Machine-learning estimates, not calculations

Q: What does ML-r²SCAN+rVV10 give for the CoAl (110)/ZnTiO3 (10−14) interface (remark: this method failed a lab check: a work of adhesion's change between two substrates)?
A: The interface separation energy is 1.82 J m⁻².

Task: estimate the ML-r²SCAN+rVV10 result for monoclinic Ta2Se3 (10-1) covered by monoclinic TaS3 (10-2).
Answer: work of separation per unit area 0.4 J m⁻²